Estimates for ideal, clean interfaces

Task: estimate the ML-r²SCAN+rVV10 result for Pm-3m LuMg(100) on I-42d CuBSe2(101) (remark: this method failed a lab check: work of separation).
Answer: work of separation (WoS) 2.69 J/m²

Task: estimate the ML-r²SCAN+rVV10 result for Pnma Pt3Ge2(100) on P21/m PbTi3O7(101) (remark: this method failed a lab check: work of separation).
Answer: work of separation (WoS) 0.83 J/m²

Task: estimate the ML-r²SCAN+rVV10 result for MAX-phase V$_2$GaC(0001) on top of tetragonal Zr$_2$Ni(211).
Answer: work of separation (WoS) 4.19 J/m²

Task: estimate the ML-r²SCAN+rVV10 result for Cmc21 Si2N2O(110) on Pna21 CdP2(010).
Answer: work of separation (WoS) 1.03 J/m²

Q: What does ML-r²SCAN+rVV10 give for tetragonal ZrH$_2$(101) on top of cubic LaB$_6$(111)?
A: The work of separation (WoS) is 1.83 J/m².

Q: What does ML-r²SCAN+rVV10 give for the Fe(110)/Fe2P-type Pd$_2$Si(0001) interface (remark: this method has passed no lab check, and failed one on pairs that react)?
A: The interfacial cleavage energy is 3.45 J/m².

Q: What does ML-r²SCAN+rVV10 give for cubic MnS(100) on top of pyrochlore Ca$_2$Nb$_2$O$_7$(110)?
A: The work of separation (WoS) is 0.86 J/m².

Task: estimate the ML-r²SCAN+rVV10 result for orthorhombic ZrPtGe(100) on top of cubic Ca(110).
Answer: work of separation (WoS) 2.51 J/m²